Surrogate-model predictions

At the ML-r2SCAN+rVV10 level, an Au(100) (Fm-3m)/SrTe(100) (Fm-3m) junction (remark: this method failed a lab check: work of separation) shows a work of separation of 1.1 J/m².
According to ML-r2SCAN+rVV10, a PdCu₃(111) (Pm-3m)/WSi₂(110) (I4/mmm) junction has a work of separation of 3.8 J/m².
According to ML-r2SCAN+rVV10, a Co(10-10) (P6₃/mmc)/SrCaSi(001) (Pnma) junction (remark: this method failed a lab check: work of separation) has a work of separation of 2.2 J/m².
According to ML-r2SCAN+rVV10, a WC(10-10) (P-6m2)/BAs(110) (F-43m) junction (remark: this method failed a lab check: work of separation) has a work of separation of 2.5 J/m².
According to ML-r2SCAN+rVV10, a Pb(001) coating on zircon-structured YVO₄(110) (remark: this method failed a lab check: a work of adhesion's change between two substrates) has a work of separation of 0.4 J/m².
At the ML-r2SCAN+rVV10 level, a Zr(0001) coating on CrB-structured NbB(111) (remark: this method has passed no lab check, and failed one on pairs that react) shows a work of separation of 4.5 J/m².
At the ML-r2SCAN+rVV10 level, a Mo₅Si₃(110) (I4/mcm)/SrZnF₄(112) (I4₁/a) junction (remark: this method failed a lab check: work of separation) shows a work of separation of 1.3 J/m².
According to ML-r2SCAN+rVV10, a Na(110) coating on FeB-structured TiB(101) (remark: this method has passed no lab check, and failed one on pairs that react) has a work of separation of 1.3 J/m².
At the ML-r2SCAN+rVV10 level, a Ti₅Si₄(100) (P4₁2₁2)/Ta(100) (Im-3m) junction shows a work of separation of 4.2 J/m².
At the ML-r2SCAN+rVV10 level, a NiTe₂(0001) (P-3m1)/PbCl₂(001) (Pnma) junction (remark: this method failed a lab check: work of separation) shows a work of separation of 0.3 J/m².
At the ML-r2SCAN+rVV10 level, Pm-3m SrMg(100) on Pm-3m YB6(111) shows a work of separation of 1.3 J/m².
At the ML-r2SCAN+rVV10 level, a Mo₂C(101) (Pbcn)/HfH₂(101) (I4/mmm) junction shows a work of separation of 3.2 J/m².
At the ML-r2SCAN+rVV10 level, P-6m2 NbN(10-10) on Pnnm FeSe2(010) (remark: this method failed a lab check: work of separation) shows a work of separation of 0.5 J/m².
According to ML-r2SCAN+rVV10, a PdGa(111) (P2₁3)/Sr₂NI(0001) (R-3m) junction (remark: this method failed a lab check: work of separation) has a work of separation of 0.6 J/m².
According to ML-r2SCAN+rVV10, P-31m Ta2N(0001) on P-6m2 InSe(0001) (remark: this method failed a lab check: work of separation) has a work of separation of 2 J/m².